Formula  Space group  Case  Functional  Remark  Result
BaLaBS₄(110) slab  P2₁/m, monoclinic  from the bulk band edges  ML-r2SCAN  -  ionisation energy 5.81 eV
LaZrO₃Cl  Imm2, orthorhombic  -  ML-r2SCAN  -  me* 1.52 m_0
K₂PbO₃ (potassium metaplumbate)  Cmc2₁, orthorhombic  -  ML-r2SCAN  -  ion-clamped dielectric constant (r²SCAN) 3.44
orthorhombic FeAl₃Si₂(001)/orthorhombic Zn₂SnO₄(010) [spinel (110)] stack  -  -  ML-r2SCAN+rVV10  this method failed a lab check  work of separation 3.98 J/m^2
a-Nb₀.₇Zr₀.₃O₂.₃₅/InSb  -  -  ML-r2SCAN with hybrid band edges  a learned potential made the glass; this method failed a lab check  conduction-edge offset (Nb₀.₇Zr₀.₃O₂.₃₅ minus InSb) 1.92 eV
Pt(001) on a NaTaO₃(001) (orthorhombic perovskite structure) substrate  -  -  ML-r2SCAN+rVV10  this method failed a lab check  work of separation 1.17 J/m^2
CdNiSi₂O₆  Pbam, orthorhombic  -  ML-r2SCAN  -  formation enthalpy -2.32 eV atom⁻¹
NbRh₄In₅  P4/mmm, tetragonal  -  ML-r2SCAN  -  plasma energy 3.75 eV
Cs₈Rb₄Au₃Cl₉  P1̄, triclinic  -  ML-r2SCAN+rVV10  -  rigidity modulus 6.4 GPa
BaAc₃Pa₄S₂N₉  I4/mmm, tetragonal  -  ML-r2SCAN  -  formation enthalpy -1.89 eV atom⁻¹
BaTiCu₂Ni₂  I4₁/amd, tetragonal  -  ML-r2SCAN  -  bulk modulus B0 73 GPa
Be₃Co₂RePt₄(061) slab  Cmcm, orthorhombic  -  ML-r2SCAN  -  surface formation energy 2.14 J/m^2
In₀.₇₅Ga₀.₂₅As/Al₀.₆₈₇₅Ga₀.₃₁₂₅Sb heterostructure on a (110) InP substrate  -  -  ML-HSE06 + spin-orbit coupling  this method failed a lab check  valence band offset of In₀.₇₅Ga₀.₂₅As with respect to Al₀.₆₈₇₅Ga₀.₃₁₂₅Sb -0.54 eV
cubic GaP(100)/trigonal CaZn₂P₂(0001) interface  -  -  ML-r2SCAN+rVV10 with HSE06 band edges  -  valence band offset of GaP with respect to CaZn₂P₂ -0.32 eV
a-Al₂O₃ with a crystalline OsRu overlayer  -  -  ML-r2SCAN  a learned potential made the glass  W_sep (unrelaxed) 1.39 J/m^2
CuGaTi₂H₆  C2/m, monoclinic  -  ML-r2SCAN  without LO-TO splitting  maximum zone-center phonon frequency (no LO-TO splitting) 1623 cm^-1